Estimates from a network trained on simulations for known or invented materials (not first-principles results):

When AgTi₇ (space group C2/m) is calculated with ML-r2SCAN+D4, the incompressibility is 114 GPa.
When S₁₂Sc₇Zr₃ (space group P-3) is calculated with ML-r2SCAN+rVV10, the incompressibility is 94 GPa.